| formula | space group | functional | coefficient of direct absorption for 589 nm light [per μm] |
|---|---|---|---|
| LaY3S6 | #11 | ML-r2SCAN shifted to the HSE06 gap | 0.0 |